Surrogate-model predictions

At the estimated r2SCAN+rVV10 level, a ZrGe$_2$(010)/PtP$_2$(100) stack (remark: this method failed a lab check: work of separation) shows an interfacial work of separation of 2.5 J/m2.
According to estimated r2SCAN+rVV10, I-43d Cu15Si4(100) on Fm-3m NdSe(100) has an interfacial work of separation of 1.8 J/m2.
According to estimated r2SCAN+rVV10, a Pb(100)/SiTe$_2$(01-11) stack has an interfacial work of separation of 0.4 J/m2.
At the estimated r2SCAN+rVV10 level, a BaPd(010)/La$_2$O$_2$Se(01-11) stack (remark: this method failed a lab check: work of separation) shows an interfacial work of separation of 0.6 J/m2.
At the estimated r2SCAN+rVV10 level, I41/amd ThSiO4(100) on I41/amd CaCrO4(100) shows an interfacial work of separation of 1.5 J/m2.
At the estimated r2SCAN+rVV10 level, I-42d ZnSnP2(110) on Fm-3m Cs2PtCl6(110) shows an interfacial work of separation of 0.3 J/m2.
According to estimated r2SCAN+rVV10, a cubic ZrO$_2$(111)/SnSb$_2$Te$_4$(0001) stack has an interfacial work of separation of 0.3 J/m2.
According to estimated r2SCAN+rVV10, K(110) on Ni2Si(101) (Co2Si structure) (remark: this method has passed no lab check, and failed one on pairs that react) has an interfacial work of separation of 1.3 J/m2.
At the estimated r2SCAN+rVV10 level, a Ta$_2$AlC(0001)/Pt(100) stack shows an interfacial work of separation of 7 J/m2.
According to estimated r2SCAN+rVV10, I4/mmm Sr4As2O(001) on Pnma BaBr2(100) has an interfacial work of separation of 0.5 J/m2.
At the estimated r2SCAN+rVV10 level, I4/mmm NbGa3(101) on I4mm BaSrTi2O6(110) [perovskite (100)] (remark: this method failed a lab check: work of separation) shows an interfacial work of separation of 1.4 J/m2.
According to estimated r2SCAN+rVV10, a HgF$_2$(111)/hexagonal CdSe(11-20) stack has an interfacial work of separation of 0.8 J/m2.
According to estimated r2SCAN+rVV10, a Mo$_3$Te$_4$(10-11)/LaNi$_2$(110) stack has an interfacial work of separation of 1.9 J/m2.
At the estimated r2SCAN+rVV10 level, a RuAl(111)/Dy(10-10) stack shows an interfacial work of separation of 4.1 J/m2.
At the estimated r2SCAN+rVV10 level, the La(111)/rutile-type MgF$_2$(110) interface (remark: this method failed a lab check: a work of adhesion's change between two substrates) shows an interfacial work of separation of 0.8 J/m2.
At the estimated r2SCAN+rVV10 level, P63/mmc AuSn(10-11) on P-1 Fe3Al2Si3(001) (remark: this method failed a lab check: work of separation) shows an interfacial work of separation of 2.7 J/m2.
At the estimated r2SCAN+rVV10 level, an Ag$_3$Sn(021)/Hf$_3$AlN(010) stack shows an interfacial work of separation of 3.2 J/m2.
According to estimated r2SCAN+rVV10, Pm-3m YPd3(111) on Pm-3m AuZn(111) has an interfacial work of separation of 2.7 J/m2.
At the estimated r2SCAN+rVV10 level, C2/m In2Ge2O7(111) on Fm-3m SrTe(100) shows an interfacial work of separation of 0.8 J/m2.
According to estimated r2SCAN+rVV10, a SrRuO$_3$(100)/Pd$_2$B(010) stack has an interfacial work of separation of 2.3 J/m2.
At the estimated r2SCAN+rVV10 level, F-43m ScNiBi(110) on I4/mmm Ba2ZrO4(001) shows an interfacial work of separation of 1.2 J/m2.
At the estimated r2SCAN+rVV10 level, a NaBr(100)/RbTbSe$_2$(10-11) stack shows an interfacial work of separation of 0.3 J/m2.
At the estimated r2SCAN+rVV10 level, Cmcm VB(010) on P63/mmc Dy(0001) shows an interfacial work of separation of 3.8 J/m2.
According to estimated r2SCAN+rVV10, a ZrSi$_2$(021)/SrSn$_2$As$_2$(0001) stack has an interfacial work of separation of 0.9 J/m2.
At the estimated r2SCAN+rVV10 level, a Ti$_2$AlN(10-10)/RbAgO(110) stack (remark: this method failed a lab check: work of separation) shows an interfacial work of separation of 1.1 J/m2.
At the estimated r2SCAN+rVV10 level, a ScAlN$_2$(010) [wurtzite (10-10)]/K$_2$PtS$_2$(001) stack shows an interfacial work of separation of 0.6 J/m2.
At the estimated r2SCAN+rVV10 level, a Na(111)/BaF$_2$(111) stack (remark: this method failed a lab check: work of separation) shows an interfacial work of separation of 0.4 J/m2.
At the estimated r2SCAN+rVV10 level, a ScSb(100)/CoB(110) stack shows an interfacial work of separation of 2.3 J/m2.
At the estimated r2SCAN+rVV10 level, P4/mbm YB4(001) on P42/nmc HfO2(001) (remark: this method failed a lab check: work of separation) shows an interfacial work of separation of 2.1 J/m2.
According to estimated r2SCAN+rVV10, a ThRh$_3$(110)/NbPd$_3$(001) stack has an interfacial work of separation of 5 J/m2.
At the estimated r2SCAN+rVV10 level, Fd-3m Ti2C(100) on F-43m TiNiSn(110) (remark: this method failed a lab check: work of separation) shows an interfacial work of separation of 3.5 J/m2.
According to estimated r2SCAN+rVV10, a FeSe$_2$(101)/AlAs(110) stack has an interfacial work of separation of 0.8 J/m2.